Estimated by a model fitted to DFT

cubic LiZn(100) on an orthorhombic YGe₃(010) substrate by ML-predicted r2SCAN+rVV10 => work of separation 1.8 J/m²
P21/m Ta2Se3(10-1) on R-3 Mo3Te4(01-12) by ML-predicted r2SCAN+rVV10 => work of separation 0.5 J/m²
rhombohedral MoS₂(0001) on a tetragonal Ba₂OTe(001) substrate by ML-predicted r2SCAN+rVV10 => work of separation 0.4 J/m²
Pm-3m Ti3AlN(100) on Fm-3m LiBr(100) by ML-predicted r2SCAN+rVV10 (remark: this method failed a lab check: work of separation) => work of separation 0.6 J/m²
trigonal Pr₂O₃(0001) on a cubic CaO(100) substrate by ML-predicted r2SCAN+rVV10 => work of separation 1 J/m²
rhombohedral Pd₂₀Te₇(011̄2) on a cubic CdTe(110) substrate by ML-predicted r2SCAN+rVV10 (remark: this method failed a lab check: work of separation) => work of separation 1.1 J/m²
TaN(112̄0) (P6̄m2) on a monoclinic NbAs₂(101̄) substrate by ML-predicted r2SCAN+rVV10 => work of separation 2.1 J/m²
monoclinic TaSe₃(102̄) on a cubic YH₂(110) substrate by ML-predicted r2SCAN+rVV10 => work of separation 1.8 J/m²
cubic Cu₃Au(100) on a cubic Cs(100) substrate by ML-predicted r2SCAN+rVV10 => work of separation 1.1 J/m²
monoclinic ZrTe₃(101̄) on a cubic Fe₃Al(110) substrate by ML-predicted r2SCAN+rVV10 => work of separation 1.9 J/m²
Li(110)/B-terminated ZrB₂(0001) stack by ML-predicted r2SCAN+rVV10 (remark: this method has passed no lab check, and failed one on pairs that react) => work of separation 4.4 J/m²
Fm-3m ScAs(100) on Fd-3m HfW2(111) by ML-predicted r2SCAN+rVV10 => work of separation 3 J/m²
I4/m Hf5Te4(110) on Pmmm KAuO2(011) by ML-predicted r2SCAN+rVV10 (remark: this method failed a lab check: work of separation) => work of separation 1.2 J/m²
hexagonal La(0001) on a W(100) (Im3̄m) substrate by ML-predicted r2SCAN+rVV10 => work of separation 3.5 J/m²
cubic ZrC(100) on a cubic PrN(100) substrate by ML-predicted r2SCAN+rVV10 (remark: this method failed a lab check: work of separation) => work of separation 1.3 J/m²
P63/mmc Ti(0001) on C2/c ZrMo2O8(20-1) by ML-predicted r2SCAN+rVV10 (remark: this method failed a lab check: work of separation) => work of separation 4.9 J/m²
Fm-3m NbN(100) on P42/mnm MgTa2O6(100) by ML-predicted r2SCAN+rVV10 (remark: this method failed a lab check: work of separation) => work of separation 1.5 J/m²
hexagonal Tl(101̄0) on a cubic PbSe(100) substrate by ML-predicted r2SCAN+rVV10 (remark: this method failed a lab check: work of separation) => work of separation 0.6 J/m²
orthorhombic NiSi(001) on a rhombohedral MgAl₂Se₄(0001) substrate by ML-predicted r2SCAN+rVV10 (remark: this method failed a lab check: work of separation) => work of separation 0.3 J/m²
hexagonal C(0001) on a cubic LiCl(100) substrate by ML-predicted r2SCAN+rVV10 (remark: this method failed a lab check: work of separation) => work of separation 0.2 J/m²
I-42m Cu2CdSnS4(001) on P-43m Cu3NbSe4(110) by ML-predicted r2SCAN+rVV10 => work of separation 0.5 J/m²
I-42d CuGaS2(110) on P4/nmm TmOI(001) by ML-predicted r2SCAN+rVV10 => work of separation 0.2 J/m²
Pnnm Pd2B(101) on P42/mbc SeO2(100) by ML-predicted r2SCAN+rVV10 (remark: this method failed a lab check: work of separation) => work of separation 0.7 J/m²
cubic V(100) on a tetragonal Ti₂N(110) substrate by ML-predicted r2SCAN+rVV10 => work of separation 4.5 J/m²